orthorhombic GaNi8As2 (Immm) | ML-r2SCAN+rVV10 | imaginary part of the interband dielectric function at 5 eV: 7.4
hexagonal BiCa2Cl (P63/mmc) | ML-DFT-r2SCAN | maximum polar-mode LO frequency ω_LO: 254 cm-1
K3PbCl5 (Pnma) | ML-r2SCAN+rVV10 shifted to the HSE06 gap | c-axis refractive index at 589 nm: 1.8
hexagonal Ga3CuLa2 (P-6m2) | ML-DFT-r2SCAN | longitudinal elastic wave velocity (v_l): 4.2 km s⁻¹
tetragonal AlKCs2P2 (I-4m2) | ML-r2SCAN + SOC | bandgap (r2SCAN, SOC included): 1.3 eV
rhombohedral Zn3Y4 (R-3) | ML-DFT-r2SCAN | reflectance at a wavelength of 650 nm: 52 %
tetragonal Zn2CdMg2Te5 (I-4m2) | ML-r2SCAN+rVV10 | hole effective mass m_h* in the (001) plane: 0.6 mₑ
BaMg2Sb2 (P-3m1) | ML-DFT-r2SCAN | maximum polar-mode LO frequency ω_LO: 255 cm-1